Estimated by a model fitted to DFT

m-HfO2, interstitial Co atom directly beside C occupying one Hf site / surrogate HSE06 (remark: shallow levels aren't counted) / +2/+1 level relative to the VBM 2.59 eV
crystalline InGaZnO4, with Ga and Zn ordered in rows, Ta replacing a Zn atom paired with W substituting for In / ML-predicted HSE06 / binding energy of the pair in charge state +6 -1.93 eV
zinc-blende GaSb, Zr substituting for Ga immediately neighbouring a vacant Ga site / ML-predicted HSE06 / binding energy of the complex formed via Zr_Ga(+1) + v_Ga(-3) → Zr_Ga–v_Ga(-2) 0.83 eV
ZnSe in F-43m, As_Se–V_Se complex, q = 0, zinc-blende / surrogate r2SCAN / migration barrier 1.94 eV
wurtzite GaN, C_N-Y_Ga pair / surrogate HSE06 (remark: shallow levels aren't counted) / 0/-1 ionization level above the VBM 1.4 eV
monoclinic ZrO2 in P21/c, Te at a site normally held by O with substitutional In on the Zr site as its nearest neighbour / ML-predicted HSE06 (remark: shallow levels aren't counted) / +7/+5 ionization level above the VBM 0.15 eV
4H-SiC, first-neighbour pair formed by Sc substituting for C and Ta substituting for C / ML-predicted HSE06 / binding energy, neutral complex from neutral partners 2.08 eV
cubic C (carbon) in Fd-3m, vanadium substitutional adjacent to an aluminum substitutional / ML-HSE06 / binding energy (positive if they attract) (Al_C(-1) + vanadium_C(0) → Al_C–vanadium_C(-1)) -0.72 eV